Machine-learning estimates for materials that may not exist.

Y2SnC in R-3m
functional: ML-r²SCAN
elastic tensor component C33: 159 GPa